ML-r²SCAN+U and HSE06 gives BiNi₂SbO₆ (space group R3, No. 146) a square of the maximum thickness-mode electromechanical coupling factor of 4.8 %.
ML-r²SCAN+rVV10 predicts that I-42d AgInTe2(001) on I-42d ZnGeAs2(110) has an interface dipole Δ of 0.4 eV.